Values estimated by a neural network for real and hypothetical materials.

an ML model of a dielectric-dependent hybrid+SOC gives the junction between KTaO3 and NaSbO3 (substrate: NdGaO3(001)) (remark: this method failed a lab check) a ΔEv (first layer relative to the second layer) of 0.63 eV.
ML-r2SCAN+U gives CrSn2F6 [P-1, no. 2] (remark: without LO-TO splitting) a maximum zone-center phonon frequency (no LO-TO splitting) of 484 cm^-1.
ML-r2SCAN predicts that the (001) surface plane of Mn3Zn3CuPt [Pm, no. 6] has an E_vac − EF of 4.35 eV.
ML-r2SCAN gives Mn2In3Ga3P [Pmm2, no. 25] a formation energy from the elements of -0.07 eV atom⁻¹.